Throughout this document, values are a machine-learned model's estimates of what the named functional would produce, not calculations or measurements. Some random noise has been added.

ML-HSE06 predicts the binding energy for the palladium adatom and an added boron atom on top of the layer side by side in MoTe2 monolayer (remark: all defects neutral) to be 1.5 eV.
For manganese at an interstitial site at the Si (111) face beneath a layer of HfGe (FeB type) (remark: an idealized interface), the interface segregation energy (lowest-energy interface site minus semiconductor bulk site) at the ML-r2SCAN level of theory is about -3.1 eV.
With exchange and correlation described by ML-r2SCAN, the work of adhesion (energy per area to part the interface into relaxed surfaces, leaving the impurity where the energy is lower) for the Ru (0001)-on-MgO (110) (rock salt type) interface carrying nitrogen impurities at 5.6e14 cm⁻² (remark: not checked against measurements) is 1.6 J/m2.
Property: interfacial work of separation (both surfaces relaxed, impurity retained by the one that binds it more strongly); system: the interface between Au (111) and PdCoO2 (01-12) (delafossite type) containing a sheet density of 7.0e14 hydrogen atoms per cm² (remark: not checked against measurements); ML-r2SCAN value: 0.56 J/m2.
Entry for the complex formed by a H interstitial defect and a substitutional Ni impurity in diamond-cubic germanium: ML-HSE06 binding energy (positive if they attract) (between neutral defects) = 1.85 eV.
Our ML-r2SCAN estimate of the dopant segregation energy (best interface site relative to the semiconductor interior, negative if the interface is preferred) for the NbIr3 (relaxed from COD 1538111)/Ge (001) interface with beryllium occupying one Ge site (remark: an idealized interface) is about -0.94 eV.
Q: What is the ML-r2SCAN+rVV10 work of separation for the W (110)/Ta2B (101) (CuAl2 type) stack with hydrogen at 0.33 monolayer coverage between the layers (remark: this method has passed no lab check, and failed one on pairs that react)? A: 4.6 J/m2.
For a vacancy of Ge next to C on Si's site in zinc-blende SiGe (F-43m, an ordered alloy), ML-HSE06 gives the binding energy (positive if they attract) (between neutral defects) as 0.1 eV.
For the work of separation after relaxation for an overlayer of Rh (001) on ZrO2 (100) (polar orthorhombic hafnia structure) with 0.85 ML of carbon at the buried interface (remark: not checked against measurements), the ML-r2SCAN value is 0.4 J/m2.
We report the ML-r2SCAN segregation energy (minimum dopant energy over interface sites minus its energy within the semiconductor) for chlorine at an interstitial site at the buried interface of FeCo2Si (Heusler type)-covered Si (110) (remark: an idealized interface) as -3.8 eV.
For a system consisting of a nearest-neighbor Zn_Ce–Mn_i pair in ceria (ceric oxide), the ML-HSE06 binding energy of the complex (positive if bound) for neutral defects is 4.89 eV.
With exchange and correlation described by ML-r2SCAN, the segregation energy for a single arsenic atom replacing Si at the interface between Mg and Si (001) (remark: an idealized interface) is -0.5 eV.
The short answer is that the ML-r2SCAN work of separation after relaxation for NiAl (110)/LaAlO3 (10-10) (rhombohedral perovskite type) with 6.4e14 atoms/cm² of oxygen between film and substrate (remark: not checked against measurements) is 1.2 J/m2.
Modelling the hafnium interstitial at the buried interface of Ti-covered SiGe (001) (remark: an idealized interface) with ML-r2SCAN, one finds that the dopant segregation energy (best interface site relative to the semiconductor interior, negative if the interface is preferred) is -3.6 eV.
With ML-HSE06, the binding energy (drop in energy from two distant neutral defects to one neutral pair) for MoSe2 monolayer containing an extra sulfur atom on the monolayer and an added iron atom on top of the layer as nearest neighbours is 2.4 eV.
We report the ML-HSE06 pairing energy (energy cost of separating the pair) for neutral pair from neutral constituents for the complex formed by substitutional vanadium and interstitial platinum in diamond cubic Si (Fd-3m) as 1.0 eV.
Note that the ML-HSE06 interstitial trapping energy for a single cobalt interstitial held at a complex of one vacancy and one As on adjoining lattice sites in diamond-cubic germanium (Fd-3m) (remark: all defects neutral) is about 3.5 eV.
Result for an Ag_{i}-Mo_{Si} pair in Si, ML-HSE06 level, association energy (neutral defects, > 0 is attractive): 2.94 eV.
